These calculated values have been blurred a little, so none is exact

| Compound | Symmetry | Case | Theory | Remark | Result |
|---|---|---|---|---|---|
| alpha-gallium mononitride | - | O_N–P_N center | approximate HSE | - | binding energy for EF at midgap (isolated defects minus complex) 0.32 eV |
| CuAu-I ordered InGaAs2 | P-4m2 | Sn on In's site next to a vacancy of Ga, an ordered alloy | approximate HSE | Sn_In–v_Ga can rearrange into a lower defect; v_Ga can rearrange into a lower defect | binding energy for EF at the CBM (isolated defects minus complex) 0.52 eV |
| theta-aluminum(III) oxide | C2/m | F_O–V_Al center | approximate HSE | - | (+/0) defect level above the top of the valence band 0.51 eV |
| α-quartz silicon(IV) oxide | P3221 | Ge_Si–Hf_Si center | approximate HSE | - | (0/-) defect level below the bottom of the conduction band 0.81 eV |
| hafnon (hafnium(IV) silicate) | - | Ti_Hf–V_Hf center | approximate HSE | the host may rearrange around Ti_Hf–v_Hf(+2); the host may rearrange around Ti_Hf–v_Hf(+1) | (2+/+) defect level above the top of the valence band 0.42 eV |
| baddeleyite-type hafnium(IV) oxide | - | W_Hf–H_i center | approximate HSE | some electrons of W_Hf–H_i(-3) may be the host's own; some electrons of W_Hf(-3) may be the host's own | binding energy for EF at the CBM (isolated defects minus complex) 0.32 eV |
| 4H-carborundum | - | B_Si–Cl_C center | approximate HSE | - | binding energy for EF at midgap (isolated defects minus complex) 3 eV |
| hexagonal titanium | P63/mmc | vacancy-assisted diffusion of substitutional niobium on titanium sites, hcp | approximate r²SCAN | - | 2D migration barrier in the (0 0 1) plane 0.57 eV |
| bixbyite yttrium sesquioxide | - | F_O–O_i center | approximate HSE | F_O–O_i(-1) has rearranged away from the named sites; F_O–O_i(-2) has rearranged away from the named sites; at or just beyond a band edge in HSE06 | (-/2-) defect level below the bottom of the conduction band -0.44 eV |
| cubic magnesium monoxide | Fm-3m | V_Mg–H_i center | approximate HSE | - | binding energy for V_Mg (q = -2) + H_i (q = +1) ⇌ (V_Mg–H_i) (q = -1) (isolated defects minus complex) 2.34 eV |
| bixbyite In2O3 | Ia-3 | Sn on In's site next to interstitial F | approximate HSE | Sn_In–F_i(+1) is lower with its parts further apart; F_i can rearrange into a lower defect | binding energy for Sn_In (q = +1) + F_i (q = 0) ⇌ (Sn_In–F_i) (q = +1) (isolated defects minus complex) -0.07 eV |
| α-quartz germanium(IV) oxide | P3121 | Hf_Ge–V_O center | approximate HSE | - | (2+/0) defect level above the top of the valence band 3.51 eV |
| hexagonal boron nitride | - | Mg_B–V_N center | approximate HSE | - | (-/2-) defect level below the bottom of the conduction band 0.02 eV |
| zincblende gallium monoarsenide | F-43m | Cu_Ga–Te_As center | approximate HSE | - | acceptor ionization energy (0/-) 0.22 eV |
| wurtzite AlN | P63mc | Be on Al's site next to a vacancy of N | approximate HSE | - | binding energy for Be_Al (q = 0) + V_N (q = +2) ⇌ (Be_Al–V_N) (q = +2) (isolated defects minus complex) 2.85 eV |
| diamond (carbon) | - | N_C–V_C center | approximate HSE | - | binding energy for neutral pair from neutral constituents (isolated defects minus complex) 5.14 eV |